Surrogate-model predictions

ML-predicted r2SCAN+rVV10 predicts that Ti₃B₄(001) (Immm)/Sm₂O₂S(0001) (P3̄m1) (remark: this method failed a lab check: work of separation) has a work of separation of 2.22 J/m². ML-predicted r2SCAN+rVV10 gives Ti₃AlC(100) (Pm3̄m)/RuSb₂(101) (Pnnm) (remark: this method failed a lab check: work of separation) a work of separation of 2.93 J/m². ML-predicted r2SCAN+rVV10 gives AcH₂(110) (Fm3̄m)/GaSb(100) (F4̄3m) (remark: this method failed a lab check: work of separation) a work of separation of 1.48 J/m². ML-predicted r2SCAN+rVV10 predicts that F-43m AlAs(111)B on Fd-3m Ge(111) has a work of separation of 1.62 J/m². ML-predicted r2SCAN+rVV10 predicts that Ni₂Si(100) covered by Co(0001) (remark: this method has passed no lab check, and failed one on pairs that react) has a work of separation of 3.65 J/m². ML-predicted r2SCAN+rVV10 predicts that YbIn(100) (Pm3̄m)/Pd₃S(001) (Cmcm) has a work of separation of 3.21 J/m². ML-predicted r2SCAN+rVV10 predicts that VN(100) (Fm3̄m)/Ge(111) (Fd3̄m) (remark: this method failed a lab check: work of separation) has a work of separation of 1.44 J/m². ML-predicted r2SCAN+rVV10 gives Hf₃Ge(110) (P4₂/n)/CaF₂(110) (Fm3̄m) (remark: this method failed a lab check: work of separation) a work of separation of 1.28 J/m². ML-predicted r2SCAN+rVV10 gives P4/mmm CuAu(110) on Pnnm Bi2O2S(110) (remark: this method failed a lab check: work of separation) a work of separation of 0.83 J/m². ML-predicted r2SCAN+rVV10 predicts that ScB₂(112̄0) (P6/mmm)/ZrO₂(100) (Pca2₁) (remark: this method failed a lab check: work of separation) has a work of separation of 1.99 J/m². ML-predicted r2SCAN+rVV10 predicts that Fd-3m MgAl2O4(111) on Pnma SrCO3(001) has a work of separation of 2.05 J/m². ML-predicted r2SCAN+rVV10 gives TaIrTe₄(001) (Pmn2₁)/ZrTe₃(101̄) (P2₁/m) a work of separation of 0.33 J/m². ML-predicted r2SCAN+rVV10 gives Pm-3m HfIr3(100) on Fm-3m Li2S(110) (remark: this method failed a lab check: work of separation) a work of separation of 1.83 J/m². ML-predicted r2SCAN+rVV10 predicts that YRh₂(110) (Fd3̄m)/MgPd(110) (Pm3̄m) has a work of separation of 2.79 J/m². ML-predicted r2SCAN+rVV10 gives P63/mmc SrCuAs(0001) on P63mc CdS(11-20) a work of separation of 1.39 J/m². ML-predicted r2SCAN+rVV10 gives CuTe(001) (Pmmn)/YCuS₂(100) (Pnma) (remark: this method failed a lab check: work of separation) a work of separation of 0.34 J/m². ML-predicted r2SCAN+rVV10 predicts that Amm2 BaTiO3(010) on F-43m YPtSb(110) has a work of separation of 1.4 J/m². ML-predicted r2SCAN+rVV10 gives HgIn(101̄4) (R3̄m)/Te(101̄0) (P3₁21) (remark: this method failed a lab check: work of separation) a work of separation of 0.76 J/m². ML-predicted r2SCAN+rVV10 predicts that Ga-terminated Ti₂GaC(0001) covered by Ce(111) (remark: this method has passed no lab check, and failed one on pairs that react) has a work of separation of 2.83 J/m². ML-predicted r2SCAN+rVV10 gives Ti₂C(100) (Fd3̄m)/ZrGe₂(010) (Cmcm) a work of separation of 2.9 J/m². ML-predicted r2SCAN+rVV10 gives MoSi₂(110) covered by W(110) (remark: this method has passed no lab check, and failed one on pairs that react) a work of separation of 5.04 J/m². ML-predicted r2SCAN+rVV10 gives Ni₃Sn₄(001) (C2/m)/AuBr(001) (P4₂/ncm) (remark: this method failed a lab check: work of separation) a work of separation of 0.39 J/m². ML-predicted r2SCAN+rVV10 gives Ta₂N(101̄0) (P3̄1m)/B₆O(011̄2) (R3̄m) (remark: this method failed a lab check: work of separation) a work of separation of 4.37 J/m². ML-predicted r2SCAN+rVV10 gives Bi(0001) on Pd-ended PdCoO2(0001) (delafossite structure) (remark: this method has passed no lab check, and failed one on pairs that react) a work of separation of 2.61 J/m². ML-predicted r2SCAN+rVV10 gives GeSe(100) (Pnma)/CaGa₄O₇(201̄) (C2/c) a work of separation of 0.97 J/m². ML-predicted r2SCAN+rVV10 gives MoGe₂(101) (Pnma)/Ni(100) (Fm3̄m) a work of separation of 3.9 J/m². ML-predicted r2SCAN+rVV10 gives ZnF₂(110) (P4₂/mnm)/CeO₂(110) (Fm3̄m) a work of separation of 0.79 J/m². ML-predicted r2SCAN+rVV10 predicts that Fm-3m HgF2(111) on Pmc21 InGaN2(100) [wurtzite (11-20)] has a work of separation of 1.97 J/m². ML-predicted r2SCAN+rVV10 predicts that MoO₂(1̄01) covered by Tl(0001) (remark: this method has passed no lab check, and failed one on pairs that react) has a work of separation of 0.67 J/m². ML-predicted r2SCAN+rVV10 predicts that Pm-3m BaNbO3(111) on P-6m2 GaSe(0001) (remark: this method failed a lab check: work of separation) has a work of separation of 0.89 J/m². ML-predicted r2SCAN+rVV10 gives MoC(101̄0) covered by Tl(0001) (remark: this method has passed no lab check, and failed one on pairs that react) a work of separation of 1.56 J/m². ML-predicted r2SCAN+rVV10 predicts that NaF(110) covered by NiAl(110) (remark: this method failed a lab check: a work of adhesion's change between two substrates) has a work of separation of 0.7 J/m².